# Properties predicted by machine learning

According to ML-r²SCAN+rVV10, InSnS2 in P4/mmm has a shear modulus of 22.9 GPa.

According to ML-r2SCAN, YNi3ZnAl in P2/m, #10 has a shear modulus of 65 GPa.

At the ML-r2SCAN level, Pd4PtMn in C2/m shows a shear modulus of 60 GPa.

At the ML-r2SCAN level, Sc3Ta2Pb2B8 in I-4m2, #119 shows a shear modulus of 84 GPa.

At the ML-r²SCAN+rVV10 level, Rb2USb2Se6 in C2/m, #12 shows a shear modulus of 14.9 GPa.

According to ML-r²SCAN+U, CuFe(MoO3)2 in Pna21, #33 has a shear modulus of 60 GPa.

At the ML-r2SCAN level, Bi3B7O13I in R3c, #161 shows a shear modulus of 46.2 GPa.

According to ML-r²SCAN+rVV10, RbSrTaS4 in Ibam has a shear modulus of 10.5 GPa.